TiRh2Ge (Cmcm, #63) / ML-r2SCAN meta-GGA / lowest plasmon energy: 18.1 eV
Pt4La2Ca3 (P21/c, #14) / ML-r2SCAN meta-GGA / lowest plasmon energy: 10.9 eV
Sb12IrPt9Rh2 (P-1, #2) / ML-r2SCAN meta-GGA / lowest plasmon energy: 17.1 eV
Ga3RhIr4Y2 (P-4m2, #115) / ML-r2SCAN meta-GGA / lowest plasmon energy: 15.2 eV